Within ML-r2SCAN, Mg4Hf [I4/mmm] is found to have an interband ε2 averaged over 800–2500 nm of 48.4.